Surrogate-model predictions

Calculations on MgGeP2(001) (I-42d) with a Rb2HgO2(001) (I4/mmm) overlayer with estimated r2SCAN+rVV10 yield an interface separation energy of 0.45 J m⁻².

With estimated r2SCAN+rVV10, we obtain for Hf3AlN(021) (Cmcm) with a VTc(100) (Pm-3m) overlayer an interface separation energy of 5.36 J m⁻².

Calculations on Fm-3m Co(111) on P6222 TaGe2(10-10) with estimated r2SCAN+rVV10 yield an interface separation energy of 3.43 J m⁻².

With estimated r2SCAN+rVV10, we obtain for the LaOCl(001)/Sr(111) interface (remark: this method failed a lab check: a work of adhesion's change between two substrates) a work of interfacial separation per unit area of 0.39 J m⁻².

Calculations on Mo3Ga(110) (Pm-3n) with a Ni3Se2(10-11) (R32) overlayer with estimated r2SCAN+rVV10 yield an interface separation energy of 3.24 J m⁻².

Calculations on ZnS(0001)A (P63mc) with a ZnSe(111)A (F-43m) overlayer with estimated r2SCAN+rVV10 yield an interface separation energy of 1.18 J m⁻².

Calculations on NaBr(110) (Fm-3m) with an YN(100) (Fm-3m) overlayer with estimated r2SCAN+rVV10 yield an interface separation energy of 0.37 J m⁻².

Calculations on P42/mnm MoO2(100) on Pm-3m SrHg(100) with estimated r2SCAN+rVV10 yield an interface separation energy of 2.34 J m⁻².

Calculations on R-3m KHoS2(0001) on Pnma YCuS2(001) with estimated r2SCAN+rVV10 yield an interface separation energy of 0.56 J m⁻².

Calculations on Fd-3m Bi2Ir2O7(100) on P4/nmm WO3(001) with estimated r2SCAN+rVV10 (remark: this method failed a lab check: work of separation) yield an interface separation energy of 0.65 J m⁻².

Calculations on Bi4Se3(0001) (R-3m) with a TiN(100) (Fm-3m) overlayer with estimated r2SCAN+rVV10 yield an interface separation energy of 0.64 J m⁻².

With estimated r2SCAN+rVV10, we obtain for Si3N4(10-10) (P31c) with a NbGa3(001) (I4/mmm) overlayer (remark: this method failed a lab check: work of separation) an interface separation energy of 2.13 J m⁻².